Estimates for ideal, clean interfaces

According to ML-predicted r2SCAN+rVV10, SmRh(100) [Pm-3m] grown on Sr<sub>2</sub>ZnN<sub>2</sub>(001) [I4/mmm] (remark: this method failed a lab check: work of separation) has a work of separation of 1.79 J/m^2.

According to ML-predicted r2SCAN+rVV10, P-6m2 InSe(0001) on P63/mmc MoS2(0001) has a work of separation of 0.25 J/m^2.

At the ML-predicted r2SCAN+rVV10 level, LaSn<sub>3</sub>(100) [Pm-3m] grown on La<sub>3</sub>TaO<sub>7</sub>(100) [Cmcm] (remark: this method failed a lab check: work of separation) shows a work of separation of 1.08 J/m^2.

According to ML-predicted r2SCAN+rVV10, P63/mmc Nd(0001) on C2/m MgV2O6(001) (remark: this method failed a lab check: work of separation) has a work of separation of 2.11 J/m^2.

According to ML-predicted r2SCAN+rVV10, Fd-3m SrPd2(111) on Pm-3m CuAu3(111) has a work of separation of 2.17 J/m^2.

According to ML-predicted r2SCAN+rVV10, Pbca HfO2(010) on R-3m BaGeF6(10-10) has a work of separation of 0.86 J/m^2.

According to ML-predicted r2SCAN+rVV10, I4/mmm In(110) on Pmmn TaNi3(100) has a work of separation of 2.65 J/m^2.

According to ML-predicted r2SCAN+rVV10, Rh(110) [Fm-3m] grown on GaN(10-10) [P6<sub>3</sub>mc] (remark: this method failed a lab check: work of separation) has a work of separation of 2.54 J/m^2.

At the ML-predicted r2SCAN+rVV10 level, Zr<sub>3</sub>O(11-23) [R-3c] grown on RuB<sub>2</sub>(100) [Pmmn] shows a work of separation of 4.26 J/m^2.

At the ML-predicted r2SCAN+rVV10 level, Co(111) [Fm-3m] grown on BiO<sub>2</sub>(111) [C2/c] (remark: this method failed a lab check: work of separation) shows a work of separation of 3.81 J/m^2.

According to ML-predicted r2SCAN+rVV10, F-43m BN(111)B on F-43m ZnTe(111)A has a work of separation of 1.45 J/m^2.

At the ML-predicted r2SCAN+rVV10 level, Pd<sub>4</sub>Se(001) [P-42<sub>1</sub>c] grown on CaO(100) [Fm-3m] (remark: this method failed a lab check: work of separation) shows a work of separation of 1.31 J/m^2.